Estimates from a network trained on simulations for known or invented materials (not calculations).

When Lu2UO6 [Pnna] is calculated with ML-r2SCAN, the electron mass (along c) is 13.5 m_e.
When orthorhombic NpAgCsSe3 [Cmcm] is calculated with ML-r²SCAN+rVV10, the electron mass (along c) is 4.7 m_e.
When tetragonal Al2SrS4 [I422] is calculated with ML-r²SCAN+rVV10, the electron mass (along c) is 0.48 m_e.
We ran ML-r²SCAN+rVV10 on Na2S3 [Pnma] and found that its electron mass (along c) is 0.98 m_e.
We ran ML-r²SCAN+rVV10 on orthorhombic IrNaTl2Br6 [P212121] and found that its electron mass (along c) is 1.44 m_e.
When triclinic Si3GeAs2Se13 [P-1] is calculated with ML-r²SCAN+rVV10, the electron mass (along c) is 1.50 m_e.
We ran ML-r²SCAN+U on rhombohedral CoLa2CaO6 [R-3] and found that its electron mass (along c) is 5.2 m_e.
When triclinic MoW11O36 [P1] is calculated with ML-r²SCAN+rVV10, the electron mass (along c) is 0.71 m_e.